BeCdGa$_{2}$P$_{4}$ [I$\bar{4}$] by ML-r²SCANh (remark: without LO-TO splitting) → highest Γ-point phonon frequency 516 cm-1